Estimates for ideal, clean interfaces

At the ML-estimated r²SCAN+rVV10 level, the YPd$_{3}$(111) [Pm$\bar{3}$m]/Hf$_{2}$Te(100) [C2/m] interface shows a work of separation of 2.4 J/m².

According to ML-estimated r²SCAN+rVV10, Fe(110) on TiN(110) (rock salt structure) (remark: this method has passed no lab check, and failed one on pairs that react) has a work of separation of 3.6 J/m².

At the ML-estimated r²SCAN+rVV10 level, the dimolybdenum nitride (001) [I4$_{1}$/amd]/discandium carbide (0001) [P$\bar{3}$m1] interface shows a work of separation of 3.3 J/m².

According to ML-estimated r²SCAN+rVV10, the TiW(111) [Fd$\bar{3}$m] [bcc (111)]/Ti$_{6}$O(0001) [P$\bar{3}$1c] interface has a work of separation of 4.7 J/m².